| crystal | symmetry | method | estimated Eg [eV] |
|---|---|---|---|
| AlVTe2 | Pmna, No. 53 | ML-HSE06 | 0.4 |
| BaCo(PO4)2 | R-3, No. 148 | ML-HSE06 | 2.5 |
| C10H24CoN2O16S2 | P-1 | ML-HSE06 | 4.0 |
| Ca3Br2Cl4F24 | P4/mcc, No. 124 | ML-HSE06 | 4.7 |
| Ca2TlCl7 | P21/c, No. 14 | ML-HSE06 | 3.5 |
| Cu3AuO2 | R-3m | ML-HSE06 | 1.9 |
| SnSi31O64 | C2, No. 5 | ML-HSE06 | 6.4 |
| Be2ZnSb2 | P3m1 | ML-HSE06 | 0.1 |
| ZnN2 | I-4, No. 82 | ML-HSE06 | 2.9 |
| In3GeCP3 | Pm, No. 6 | ML-HSE06 | 1.0 |
| Mg5Zn6Si | Cmmm, No. 65 | ML-HSE06 | 0.0 |
| CaBrI | P4/nmm | ML-GW (G0W0 from r2SCAN) | 6.4 |